Learned estimates of DFT results for known or invented materials

With ML-r2SCAN, we obtain for Co/V site exchange in orthorhombic VCoP (vanadium cobalt phosphide) [#62] (charge: 0) a close anti-site pair energy of 2.62 eV.
Calculations on the Mo$_{3}$Ga–InGaAs$_{2}$(110) interface with ML-r2SCAN with HSE06 band edges (remark: this method failed a lab check) yield an n-type Schottky barrier height of -0.13 eV.